Estimates from a network trained on simulations for known or invented materials (not first-principles results):

Calculations on calcium carbonate (10-14)/barium stannate (110), fit 2 with ML-r2SCAN+rVV10 with HSE06 band edges yield a ΔE_v (CaCO3 relative to BaSnO3) of 0.01 eV.